Surrogate-model predictions

At the ML-estimated HSE06 hybrid DFT level, S on O's site next to Se on O's site in monoclinic ZrO2 in P21/c shows a binding energy ((S_O–Se_O)[+4] from S_O[+2] + Se_O[+2], energy released on pairing) of 0.7 eV. According to surrogate HSE06 hybrid DFT, a sodium–oxygen defect pair (Na_Hf–O_i) in monoclinic HfO2 has a binding energy ((Na_Hf–O_i)[+1] from Na_Hf[-1] + O_i[+2], energy released on pairing) of 1.95 eV. According to estimated HSE06 hybrid DFT, a beryllium–silicon defect pair (BeIn–SiP) in InP has a binding energy ((Be_In–Si_P)[-1] from Be_In[-1] + Si_P[-1] + h⁺, energy released on pairing) of 0.15 eV. At the ML-HSE06 hybrid DFT level, a rhenium–nickel defect pair (Re_B–Ni_i) in cubic BN (remark: shallow levels aren't counted) shows a (0/-1) defect level above the top of the valence band of 4.83 eV. According to surrogate r2SCAN meta-GGA, interstitial palladium (Pd_i) diffusion in LaAlO3 in R-3c (rhombohedral, q=+2) has a migration barrier of 2.33 eV. At the estimated r2SCAN meta-GGA level, Si migration by the interstitial mechanism in Al2O3 in R-3c (corundum, charge +2) shows a migration barrier of 2.63 eV. According to surrogate HSE06 hybrid DFT, a manganese–selenium defect pair (MnGa–SeN) in GaN has a binding energy (n-type limit, EF = Ec, energy released on pairing) of 0.87 eV. According to surrogate HSE06 hybrid DFT, Al on Zr's site next to Si on Zr's site in HfZrO4 in Pc (an ordered alloy) (remark: shallow levels aren't counted) has a (+1/0) defect level above the top of the valence band of 0.89 eV. At the ML-predicted HSE06 hybrid DFT level, Ge on Ga's site next to interstitial H in zinc-blende GaP in F-43m (remark: shallow levels aren't counted) shows a (+2/0) defect level above the top of the valence band of 0.68 eV. At the ML-HSE06 hybrid DFT level, a cadmium–hydrogen defect pair (Cd_Si–H_i) in Si (remark: shallow levels aren't counted) shows a (+1/0) defect level above the top of the valence band of 0.13 eV. According to surrogate HSE06 hybrid DFT, interstitial C next to interstitial H in wurtzite AlN in P63mc has a binding energy ((C_i–H_i)[+3] from C_i[+2] + H_i[+1], energy released on pairing) of -0.37 eV. At the estimated HSE06 hybrid DFT level, interstitial Be next to interstitial Co in 3C-SiC in F-43m shows a binding energy ((Be_i–Co_i)[+3] from Be_i[+2] + Co_i[+1], energy released on pairing) of -0.78 eV. At the surrogate HSE06 hybrid DFT level, a silver–fluorine defect pair (Ag_Zn–F_i) in ZnO shows a binding energy (neutral pair from neutral constituents, energy released on pairing) of 0.75 eV. According to surrogate HSE06 hybrid DFT, Cu on Sc's site next to a vacancy of Sc in cubic Sc2O3 in Ia-3 has a binding energy (n-type limit, EF = Ec, energy released on pairing) of -1.1 eV. According to surrogate HSE06 hybrid DFT, a nitrogen–zirconium defect pair (NO–ZrMg) in MgO has a binding energy (EF = Ev + Eg/2, energy released on pairing) of 1.9 eV. According to estimated HSE06 hybrid DFT, a magnesium–molybdenum defect pair (MgGa–MoGa) in monoclinic Ga2O3 (remark: shallow levels aren't counted) has a (0/-1) defect level below the bottom of the conduction band of 0.58 eV. According to ML-predicted HSE06 hybrid DFT, C on O's site next to Mn on Sn's site in rutile SnO2 in P42/mnm (remark: shallow levels aren't counted) has a (+3/+1) defect level below the bottom of the conduction band of 1.09 eV. According to surrogate HSE06 hybrid DFT, Re on Ti's site next to interstitial Na in tetragonal SrTiO3 in I4/mcm (remark: shallow levels aren't counted) has a (+2/+1) defect level above the top of the valence band of 2.87 eV. At the surrogate r2SCAN meta-GGA level, interstitial chromium (Cr_i) diffusion in GeO2 in P42/mnm (rutile, q=+4) shows a migration barrier of 1.71 eV. According to estimated HSE06 hybrid DFT, a nitrogen–yttrium defect pair (NGe–YGe) in Ge (remark: shallow levels aren't counted) has a (0/-1) defect level above the top of the valence band of 0.6 eV. At the ML-HSE06 hybrid DFT level, a molybdenum–sodium defect pair (MoS–NaMo) in molybdenite (MoS2) in P63/mmc shows a binding energy ((Mo_S–Na_Mo)[-1] from Mo_S[0] + Na_Mo[-1], energy released on pairing) of 1.53 eV. According to estimated HSE06 hybrid DFT, a lanthanum–lithium defect pair (LaTi–LiTi) in rutile TiO2 in P42/mnm (remark: shallow levels aren't counted) has a (-2/-4) defect level above the top of the valence band of 1.06 eV. According to ML-predicted HSE06 hybrid DFT, Mg on In's site next to interstitial Mn in bixbyite In2O3 in Ia-3 has a binding energy (Fermi level at the host's own trapped hole's level, energy released on pairing) of 1.19 eV. At the ML-predicted HSE06 hybrid DFT level, a barium–calcium defect pair (BaBe–CaBe) in alpha-BeO shows a binding energy ((Ba_Be–Ca_Be)[+2] from Ba_Be[+1] + Ca_Be[+1], energy released on pairing) of 0.83 eV. According to ML-predicted HSE06 hybrid DFT, a sulfur–selenium defect pair (SC–SeC) in C in Fd-3m has a binding energy ((S_C–Se_C)[+1] from S_C[+1] + Se_C[0], energy released on pairing) of 1.48 eV. According to ML-estimated HSE06 hybrid DFT, interstitial arsenic (As_i) diffusion in YOF in R-3m (rhombohedral, q=+5) has a migration barrier of 2.38 eV. At the ML-HSE06 hybrid DFT level, a beryllium–manganese defect pair (Be_Ga–Mn_i) in InGaZnO4 in P2/m (an ordered alloy) shows a binding energy ((Be_Ga–Mn_i)[+3] from Be_Ga[0] + Mn_i[+3], energy released on pairing) of 2.2 eV. According to ML-HSE06 hybrid DFT, a phosphorus–zirconium defect pair (PSi–ZrHf) in zircon-type HfSiO4 has a binding energy ((P_Si–Zr_Hf)[-2] from P_Si[-1] + Zr_Hf[-1], energy released on pairing) of 0.21 eV. At the ML-estimated HSE06 hybrid DFT level, Na on Si's site next to Sc on Si's site in α-quartz SiO2 in P3221 shows a binding energy (neutral pair from neutral constituents, energy released on pairing) of 2.41 eV.